ML estimates (not calculations).

film of orthorhombic NiSi(011) on body-centered cubic K(110) by ML-r2SCAN+rVV10 (remark: this method failed a lab check) => work of separation 1.2 J m-2
film of orthorhombic CaTiO$_{3}$(100) on tetragonal CuAl$_{2}$(110) by ML-r2SCAN+rVV10 (remark: this method failed a lab check) => work of separation 1.6 J m-2
Fd-3m ZrMo2(111) on P42/mnm ZnF2(101), fit 4 by ML-r2SCAN+rVV10 (remark: this method failed a lab check) => work of separation 2.7 J m-2
film of orthorhombic Bi$_{2}$S$_{3}$(100) on tetragonal AlInAs$_{2}$(100) [zincblende (110)] by ML-r2SCAN+rVV10 (remark: this method failed a lab check) => work of separation 0.6 J m-2
film of body-centered cubic Na(110) on tetragonal PtS(101) by ML-r2SCAN+rVV10 (remark: this method failed a lab check) => work of separation 1.6 J m-2
film of tetragonal TiAl(001) on cubic GaN(110) by ML-r2SCAN+rVV10 (remark: this method failed a lab check) => work of separation 4.1 J m-2
film of cubic RbBr(110) on hexagonal Nb$_{2}$GaC(10-10) by ML-r2SCAN+rVV10 (remark: this method failed a lab check) => work of separation 0.5 J m-2
film of hexagonal Cd(0001) on cubic Laves phase PrMg$_{2}$(100) by ML-r2SCAN+rVV10 (remark: this method failed a lab check) => work of separation 1.7 J m-2
P63/mmc WB2(0001) on P42/mmc PtS(101) by ML-r2SCAN+rVV10 (remark: this method failed a lab check) => work of separation 3.5 J m-2
P63/mmc BaAgP(10-10) on Cmmm Ta5B6(010) by ML-r2SCAN+rVV10 (remark: this method failed a lab check) => work of separation 1.9 J m-2
film of hexagonal WC(10-10) on rhombohedral GeTe(11-20) by ML-r2SCAN+rVV10 (remark: this method failed a lab check) => work of separation 1.5 J m-2
film of cubic NiAl(110) on monoclinic Ta$_{2}$O$_{5}$(100) by ML-r2SCAN+rVV10 (remark: this method failed a lab check) => work of separation 0.9 J m-2
Pm-3n V3Sb(110) on I4/mcm Ta2Ni(110) by ML-r2SCAN+rVV10 (remark: this method failed a lab check) => work of separation 6.0 J m-2
Fm-3m LiCl(100) on P-3m1 SiTe2(0001) by ML-r2SCAN+rVV10 (remark: this method failed a lab check) => work of separation 0.2 J m-2
film of cubic ScAl$_{3}$(110) on tetragonal Bi$_{2}$OS$_{2}$(001) by ML-r2SCAN+rVV10 (remark: this method failed a lab check) => work of separation 1.5 J m-2
P6/mmm VB2(10-11) on P4mm BaTiO3(100), fit 4 by ML-r2SCAN+rVV10 (remark: this method failed a lab check) => work of separation 1.4 J m-2
film of α-Co$_{2}$Si(001) on 413 MAX phase AlTi$_{4}$N$_{3}$(0001) by ML-r2SCAN+rVV10 (remark: this method failed a lab check) => work of separation 5.0 J m-2
P63/mmc Nb4AlC3(0001) on Pbam PbZrO3(001) by ML-r2SCAN+rVV10 (remark: this method failed a lab check) => work of separation 2.2 J m-2
film of tetragonal Si$_{3}$Ge(112) [diamond structure (110)] on cubic CdS(110) by ML-r2SCAN+rVV10 (remark: this method failed a lab check) => work of separation 1.6 J m-2
Immm K2PtS2(011) on P63/mmc MoSe2(0001) by ML-r2SCAN+rVV10 (remark: this method failed a lab check) => work of separation 0.3 J m-2
film of hexagonal MnSb(10-11) on cubic ThO$_{2}$(111) by ML-r2SCAN+rVV10 (remark: this method failed a lab check) => work of separation 1.0 J m-2
film of trigonal SrMg$_{2}$Sb$_{2}$(0001) on orthorhombic Bi$_{2}$MoO$_{6}$(120), coincidence cell 2 by ML-r2SCAN+rVV10 (remark: this method failed a lab check) => work of separation 1.0 J m-2
film of eulytine-type Bi$_{4}$Ge$_{3}$O$_{12}$(100) on B2 SmRh(110) by ML-r2SCAN+rVV10 (remark: this method failed a lab check) => work of separation 2.6 J m-2
film of cubic ZnTe(111)B on rhombohedral InF$_{3}$(10-14) by ML-r2SCAN+rVV10 (remark: this method failed a lab check) => work of separation 1.0 J m-2
film of body-centered cubic Ta(110) on orthorhombic Sb$_{2}$S$_{3}$(100) by ML-r2SCAN+rVV10 (remark: this method failed a lab check) => work of separation 3.3 J m-2
P-3m1 HfS2(0001) on Cmc21 SrBi2Ta2O9(100) by ML-r2SCAN+rVV10 (remark: this method failed a lab check) => work of separation 0.3 J m-2
film of α-Bi$_{2}$Ti$_{4}$O$_{11}$(100) on orthorhombic Cd$_{2}$GeAs$_{4}$(001) by ML-r2SCAN+rVV10 (remark: this method failed a lab check) => work of separation 0.4 J m-2
film of B1 LuN(100) on hexagonal ZnO(10-10) by ML-r2SCAN+rVV10 (remark: this method failed a lab check) => work of separation 1.4 J m-2
film of body-centered cubic Li(110) on rhombohedral Pd$_{20}$Te$_{7}$(11-20) by ML-r2SCAN+rVV10 (remark: this method failed a lab check) => work of separation 2.3 J m-2
film of rhombohedral NaInS$_{2}$(10-11) on trigonal B$_{2}$O$_{3}$(10-11), coincidence cell 2 by ML-r2SCAN+rVV10 (remark: this method failed a lab check) => work of separation 0.4 J m-2
film of MgCu2-type YPt$_{2}$(100) on Mn5Si3-type Ti$_{5}$Si$_{3}$(0001) by ML-r2SCAN+rVV10 (remark: this method failed a lab check) => work of separation 3.9 J m-2
film of cubic Th$_{3}$P$_{4}$(110) on Ta$_{21}$S$_{8}$(100) [I4/m] by ML-r2SCAN+rVV10 (remark: this method failed a lab check) => work of separation 2.4 J m-2